Machine-learning estimates for materials that may not exist (not first-principles results)

[ML-r2SCAN+rVV10 with HSE06 band edges] C10H8BrNO2 (P-1), F on O's site (remark: further charges may be stable): (0/+) thermodynamic transition level above the valence band edge = 1.54 eV
[ML-HSE06 + spin-orbit coupling] CdSSe (18.75% Se)/GaAsSb (12.5% Sb) heterostructure on Hg0.125Cd0.875S(001) (remark: this method failed a lab check): valence-band edge of CdS0.8125Se0.1875 above that of GaAs0.875Sb0.125 = -1.44 eV
[ML-r2SCAN+rVV10] glassy AsTeSe (atomic ratio As:Te:Se = 28:8:64) (remark: a learned potential made the glass): formation energy per atom = 0.01 eV atom⁻¹
[ML-r2SCAN] (102)-oriented RbBaFe2Mo3O9 surface (No. 99): Ead of H using r²SCAN = -0.82 eV
[ML-HSE06] Sc2ONBr (No. 119): predicted bandgap = 3.12 eV
[ML-r2SCAN] amorphous Ti–Sr–Te–O–N (20.4 at.% Ti, 10 at.% Sr, 9.6 at.% Te, 40.2 at.% O and 19.8 at.% N) (remark: a learned potential made the glass): static relative permittivity = 22.2
[ML-r2SCAN] Sr2GdBiO6 (P21/c) (remark: without LO-TO splitting): top zone-centre optical mode = 643 cm^-1
[ML-r2SCAN+rVV10] La40Cu6P9S20F5 (No. 166): Drude plasma frequency = 2.10 eV
[ML-r2SCAN] NbCr2 on O-terminated diamond(111): interface energy = -4.70 J m⁻²
[ML-r2SCAN] a-SiO2/a-HfO2 interface with La–Ra oxide interlayer (cation ratio 50:50) (remark: a learned potential made the glass; this method failed a lab check; the HfO2 is largely crystalline): change in threshold voltage = -0.917 V
[ML-r2SCAN] Al10Zn2Ag6Te9Se11 (No. 1), temperature: 300: average LTC at 300 K excluding isotope scattering, from r2SCAN Boltzmann transport calculations = 1.16 W m⁻¹ K⁻¹
[ML-r2SCAN with HSE06's shift] glassy Si20.6Al7.8P5.4O66.3 (remark: a learned potential made the glass; this method failed a lab check): predicted Tauc optical gap = 7.19 eV
[ML-r2SCAN on a learned potential's paths] tantalum hafnium carbide (Ta3HfC2) (No. 166), Ta vacancy diffusion, path: the easiest: migration energy = 3.49 eV
[ML-r2SCAN+rVV10 and HSE06] KInBrCl (P4mm): optical dielectric constant = 4.08
[ML-r2SCAN+rVV10] (001)-oriented Ta2PdAsTe4 surface (No. 121): surface energy per unit area = 0.23 J m⁻²
[ML-r2SCAN] Hf5As4 (Cmce): predicted bandgap = 0.00 eV
[ML-r2SCAN] beryllium cadmium zinc sulfide (Be2CdZnS4) (No. 143): ε(0) = 8.4
[ML-r2SCAN] barium nickel hydride (BaNiH2) (No. 123): formation energy per atom = -0.33 eV atom⁻¹
[ML-HSE06] fischesserite Ag3AuSe2, H interstitial (remark: further charges may be stable): (0/+) thermodynamic transition level above the valence band edge = 0.89 eV
[ML-r2SCAN] crystalline Cr3ZrN4–a-ZrO2 interface (remark: a learned potential made the glass; this method failed a lab check): eWF = 3.75 eV
[ML-PBEsol] manganese nickel germanide (Mn2Ni10Ge7) (No. 35): bulk resistivity at room temperature = 70 micro-ohm cm
[ML-r2SCAN+rVV10] glassy Hf28Ta2.7Sc2.7O66.7 (remark: a learned potential made the glass): formation energy per atom = -3.69 eV atom⁻¹
[ML-r2SCAN] iron palladium antimonide (Fe3PdSb8) (No. 10): Drude plasma frequency = 2.42 eV
[ML-r2SCAN] Ta2TiRh9 (P4/mmm), Ti and Ta on each other's sites, charge: 0: site-exchange energy for two neighboring atoms = -0.06 eV